ML-r2SCAN+rVV10 gives the (100) facet of triclinic Bi$_{29}$In$_{31}$O (P1, #1) a WF of 4.33 eV. ML-r2SCAN gives the (010) facet of orthorhombic Ta$_4$O$_5$ (Cmmm, #65) a WF of 3.51 eV. ML-r2SCAN gives the (102) facet of monoclinic NiMo (P2$_1$/m, #11) a WF of 4.67 eV. ML-r2SCAN+rVV10 predicts that the (01-18) facet of rhombohedral Zr$_4$InS$_8$ (R-3m, #166) has a WF of 4.68 eV. ML-r2SCAN predicts that a TbZr$_{5}$C$_{4}$(10-11) slab (R-3m) has a WF of 3.20 eV. ML-r2SCAN gives the (100) facet of triclinic Au$_8$Ag$_3$CuBa (P1, #1) a WF of 4.13 eV. ML-r2SCAN predicts that the (103) surface of CrMnAs (P4/nmm) has a WF of 4.13 eV. ML-r2SCAN predicts that the (10-10) surface of NaBeOIr (P63/mmc) has a WF of 3.10 eV. ML-r2SCAN predicts that the (103) facet of tetragonal ZnRu$_4$Sc$_5$ (P4/mmm, #123) has a WF of 3.82 eV. ML-r2SCAN+rVV10 predicts that the (11-22) surface of Th5Bi3 (P63/mcm) has a WF of 3.34 eV. ML-r2SCAN+rVV10 gives the (10-1) facet of monoclinic Bi$_3$Au$_2$ (P2$_1$/m, #11) a WF of 4.20 eV. ML-r2SCAN predicts that the (10-10) facet of trigonal Cu$_2$Pt$_{13}$Ni$_3$ (P-31m, #162) has a WF of 5.24 eV.